formula, symmetry, case, theory, remark, result
CaNdAl3O7, P21, -, ML-HSE06, 4f levels left out, estimated energy band gap 5.97 eV
monolayer HfSe2 on Ir(111), -, -, ML-r²SCAN+rVV10, -, unrelaxed work of separation W_sep 1.15 J/m2
film of tetragonal SnO (001) on cubic ScAuSn (110), -, -, ML-r²SCAN+rVV10 with HSE06 band edges, -, VBO (SnO relative to ScAuSn) -0.43 eV
zinc rhodium oxide spinel, -, F substitutional on O, ML-DD-RSH-CAM, further charges may be stable, (1-/0) acceptor level above the valence band 3.32 eV
Cr2 Cs1 Rb1 Sb4 Se14, "C2, monoclinic", -, ML-HSE06, -, ion-clamped dielectric constant 7.17
Be4 O7 Zn3, "P21, monoclinic", -, an ML model of an optimally tuned hybrid with spin-orbit coupling, -, estimated energy band gap 6.42 eV
monolayer HfS2 on Rh(110), -, -, ML-r²SCAN+rVV10, -, unrelaxed work of separation W_sep 2.09 J/m2
Al1 Cr2 O8 Tl1, "P-3m1, trigonal", -, ML-r2SCAN, -, effective mass of holes 2.35 m₀
C1 Hf1 Sn1 Ti1, "P-3m1, trigonal", -, ML-r2SCAN, -, formation energy -0.79 eV atom⁻¹
film of tetragonal RuIn3 (101) on tetragonal CuInSe2 (101), -, -, ML-r²SCAN+rVV10 with HSE06 band edges, -, VBO (RuIn3 relative to CuInSe2) 0.49 eV
Cs5BaZn3F13, I41/a, -, ML-r2SCAN, -, electron effective mass m* 0.51 m₀
Mn3 O6 V1, "R-3, rhombohedral", -, ML-GW (G0W0@r²SCAN), -, estimated energy band gap 0.84 eV
Mg2AsPO7, Cm, -, ML-r²SCAN+U, -, effective mass of holes 3.8 m₀
1L α-In2Se3 (tetrahedral In down) on an Ir (110) electrode, -, -, ML-r²SCAN+rVV10, -, unrelaxed work of separation W_sep 2.73 J/m2
amorphous 32.5Sc2O3·51.7SiO2·15.9TiO2, -, -, an ML model of a learned potential, -, density 3.14 g cm⁻³
Hf5 N12 Ta1 Ti5 W1, "P3121, trigonal", -, ML-PBEsol, -, shear modulus G 187 GPa